Estimates for ideal, clean interfaces

Crystal	Theory	Remark	Interfacial work of separation [J/m²]
Fm-3m TiC(100) on P21/m HfS3(001)	ML-predicted r2SCAN+rVV10	this method failed a lab check: work of separation	0.46
film of cubic zirconia(111) on trigonal CaMg2Bi2(0001)	ML-predicted r2SCAN+rVV10	-	0.82
film of cubic scandium antimonide (100) on CrSi2-type niobium digermanide (0001)	ML-predicted r2SCAN+rVV10	-	1.87
film of rhombohedral LiRhO2(10-14) on orthorhombic BaPdS2(110)	ML-predicted r2SCAN+rVV10	-	1.15